La1 Ni1 Rh1 Y1 in #38 / ML-r2SCAN / imaginary part of the dielectric function at 633 nm: 24.3